Estimated by a model fitted to DFT

According to ML-r2SCAN+rVV10, B2 LiTl (110) on a cubic AcH2 (111) substrate has a W_sep of 1 J m⁻².
According to ML-r2SCAN+rVV10, hexagonal Tc (10-10) on a rhombohedral Bi (01-12) substrate has a W_sep of 2.4 J m⁻².
According to ML-r2SCAN+rVV10, orthorhombic Pd3Te2 (021) on a hexagonal Co (0001) substrate has a W_sep of 2.7 J m⁻².
At the ML-r2SCAN+rVV10 level, orthorhombic SrSn (001) on a rhombohedral CdCN2 (11-20) substrate (remark: this method failed a lab check: work of separation) shows a W_sep of 1.1 J m⁻².